| Formula | Space group | Case | Theory | Result |
|---|---|---|---|---|
| Pd₄Zn | P4/mmm | - | ML-r2SCAN meta-GGA | Im(ε) at 633 nm 18.4 |
| silver(I) arsenate | C2/c | - | ML-r2SCAN meta-GGA | IR intensity summed over all modes 3184 km/mol |
| KCu₇HgO₂(SeO₃)₂Br₉ | C2/m | - | ML-r2SCAN shifted to the HSE06 gap | static index of refraction (electronic only) 2.07 |
| Sr₃HfGe₂O₉ | P-3m1 | (01-11) face | ML-r2SCAN meta-GGA | filled surface-state position with respect to the VB maximum 0.279 eV |